Machine-learning estimates, not calculations

With ML-predicted HSE06, we obtain for a defect pair of a Cl dopant on an As site and a Li interstitial defect in zinc blende gallium monoarsenide (space group F4̄3m, no. 216) an E_b for (Cl_As–Liᵢ) (q = +3) from Cl_As (q = +2) + Liᵢ (q = +1) (> 0 is attractive) of -0.62 eV.